Learned estimates of DFT results for real and hypothetical materials

Formula & Symmetry & Case & Method & Remark & Result \\
\hline
K1 P2 S6 Y1 & P-1, no. 2 & (101) surface plane, from the bulk band edges & ML-hybrid DFT (HSE06) & - & E$_{vac}$ − E$_{VBM}$ 6.17 eV \\
Ge1 Na1 O5 V1 & P2$_1$/c, no. 14 & - & ML-r2SCAN+rVV10 & without LO-TO splitting & highest Γ-point phonon frequency 993 1/cm \\